Properties predicted by machine learning for known or invented materials:

GeTa₄Te₄ (space group Cmmm, #65) was studied in ML-r²SCAN+rVV10 (remark: without LO-TO splitting), where its ω_max(Γ) equals 278 1/cm.
CaAg₂S₂ (calcium silver sulfide) (space group P3̄m1, #164) was studied in ML-r²SCAN+rVV10 (remark: without LO-TO splitting), where its ω_max(Γ) equals 273 1/cm.
Within ML-r²SCAN, YPd2Al3 (space group P6/mmm) (remark: without LO-TO splitting) is found to have an ω_max(Γ) of 395 1/cm.
Within ML-HSE06, SrGe2(BO3)2 (space group R-3) (remark: without LO-TO splitting) is found to have an ω_max(Γ) of 1326 1/cm.
ordered ScTiAl₀.₅In₀.₅O₅ (space group Cm, #8) was studied in ML-r²SCAN (remark: without LO-TO splitting), where its ω_max(Γ) equals 808 1/cm.
MgAlO₄B (space group Pnma, #62) was studied in ML-r²SCAN (remark: without LO-TO splitting), where its ω_max(Γ) equals 1435 1/cm.
BiSiO₉P₂ (space group P4/ncc, #130) was studied in ML-r²SCAN+U (remark: without LO-TO splitting), where its ω_max(Γ) equals 1251 1/cm.
Within ML-r²SCAN+rVV10, Cu₃NbSe₄ (copper niobium selenide) (space group P4̄3m, #215) (remark: without LO-TO splitting) is found to have an ω_max(Γ) of 316 1/cm.
K₂NaInN₂ (potassium sodium indium nitride) (space group Ibam, #72) was studied in ML-r²SCAN+rVV10 (remark: without LO-TO splitting), where its ω_max(Γ) equals 486 1/cm.
Within ML-r²SCAN, ordered InP₀.₁₂₅As₀.₈₇₅ (space group F4̄3m, #216) (remark: without LO-TO splitting) is found to have an ω_max(Γ) of 272 1/cm.
Within ML-r²SCAN, ordered Ba₀.₅Sr₀.₅ZnSbF (space group P4/nmm, #129) (remark: without LO-TO splitting) is found to have an ω_max(Γ) of 260 1/cm.
Hg₃Sn₃Cu₂Li₄Te₃O₉ (space group Pca2₁, #29) was studied in ML-r²SCAN+rVV10 (remark: without LO-TO splitting), where its ω_max(Γ) equals 702 1/cm.